Predictions of a model fitted to DFT for materials that may not exist.

crystal & symmetry & functional & imaginary part of the dielectric constant due to interband transitions at 1 eV \\
\hline
tetragonal Ru$_{7}$V$_{9}$AlY & P4/mmm & ML-DFT (r2SCAN) & 42.3 \\
hexagonal Ni$_{5}$Sr & P6/mmm & ML-DFT (r2SCAN) & 38.2 \\
tetragonal Zn$_{4}$Rh$_{5}$Mn & P4/mmm & ML-DFT (r2SCAN) & 27.3 \\
CaCoAg4 & F-43m & ML-DFT (r2SCAN) & 43.3 \\
tetragonal PdRhYGe$_{2}$ & P4/nmm & ML-DFT (r2SCAN) & 35.1 \\
cubic LiCu$_{4}$Cl$_{6}$F & F-43m & ML-r²SCAN+U & 1.08 \\
monoclinic Ta$_{4}$V & C2/m & ML-DFT (r2SCAN) & 22.5 \\
cubic Ru$_{6}$Lu$_{2}$C & Fm-3m & ML-DFT (r2SCAN) & 42.3 \\
tetragonal Nb$_{2}$MnB$_{2}$ & P4/mbm & ML-DFT (r2SCAN) & 39.0 \\
PdPt15Zn4 & P4/mmm & ML-DFT (r2SCAN) & 54.6 \\
tetragonal Ga$_{4}$PdRh$_{3}$Ba$_{2}$ & P-4m2 & ML-DFT (r2SCAN) & 38.0 \\
rhombohedral SnZnAg$_{6}$Ba$_{2}$ & R-3m & ML-DFT (r2SCAN) & 35.7 \\
Y6Zr15Ag2Rh & I4/m & ML-DFT (r2SCAN) & 44.9 \\
Lu2Pd5Cu5 & Pmmm & ML-DFT (r2SCAN) & 37.1 \\
tetragonal OSrFe$_{2}$ & P4/mmm & ML-DFT (r2SCAN) & 15.2 \\
orthorhombic GaPd$_{4}$ & Fdd2 & ML-DFT (r2SCAN) & 42.1 \\
tetragonal Au$_{4}$Ba$_{2}$SiSb$_{3}$ & P-4m2 & ML-r²SCAN+rVV10 & 21.8 \\
tetragonal Ag$_{2}$Cu$_{5}$Ni & I4/mmm & ML-DFT (r2SCAN) & 28.7 \\
HfZrAs2S2 & Imm2 & ML-DFT (r2SCAN) & 9.0 \\
orthorhombic In$_{2}$RuTi$_{2}$ & Pmmm & ML-DFT (r2SCAN) & 37.2 \\
tetragonal Ga$_{5}$IrLa & P4/mmm & ML-DFT (r2SCAN) & 31.3 \\
cubic InPdZnCa & F-43m & ML-DFT (r2SCAN) & 29.9 \\
orthorhombic Sn$_{4}$Rh$_{4}$La$_{3}$ & Immm & ML-DFT (r2SCAN) & 31.3 \\
orthorhombic Ga$_{3}$V$_{2}$Ti & Cmmm & ML-DFT (r2SCAN) & 29.4 \\